Estimates, from a fitted model

# ML-estimated bandgap [electron volts]; ML-estimated formation enthalpy [eV atom⁻¹]
Eu0.98La0.02OI, 2.0, -2.7
TmZnPS, 1.9, -1.4
V4Co2O11, 1.3, -2.2
BaPb2V2O8, 2.9, -2.3
EuCdGe0.94As0.06Se4, 2.2, -1.0
MnNd2O2Se2, 1.7, -2.6
Cu0.5Sn0.2Ge0.8Pb1.75S4, 1.5, -0.49
RbAg5As1.96B0.04S8, 2.0, -0.30
MgO0.32S0.68, 5.1, -2.1
LiErS2, 3.6, -2.1
AgInSnSe4, 1.2, -0.46
Cd3N2 (Ia-3), 0.46, 0.26
Ga3LaMg3P12Sr9, 1.5, -1.1
V2Te0.75Se2.25, 0.36, -0.79
TiNi0.95Pt0.05W0.028O3, 2.5, -2.5
Se0.97S0.03, 1.9, 0.03